Surrogate-model predictions

When a Ti3B4(001) (Immm)/Cr(110) (Im-3m) stack is calculated with estimated r2SCAN+rVV10, the interface separation energy is 3.31 J/m^2.
We ran estimated r2SCAN+rVV10 on Pm-3m AuZn(111) on Pmn21 Ag3AsS4(010) (remark: this method failed a lab check: work of separation) and found that its interface separation energy is 1.08 J/m^2.
When Fm-3m Cu(100) on Fm-3m Pt(110) is calculated with estimated r2SCAN+rVV10, the interface separation energy is 3.83 J/m^2.
We ran estimated r2SCAN+rVV10 on anti-CdI2-type Nb2C(0001) covered by Ca(111) (remark: this method has passed no lab check, and failed one on pairs that react) and found that its work of interfacial separation per unit area is 2.25 J/m^2.